Formula & Space group & Theory & Mean energy of the longitudinal polar phonons [meV] \\
\hline
Sr2CaHfS5 & Cmc21 & ML-r²SCAN & 30 \\
C4K14N2O10Te2V2 & P-1 & ML-r2SCAN+U+rVV10 and r2SCAN+U & 30 \\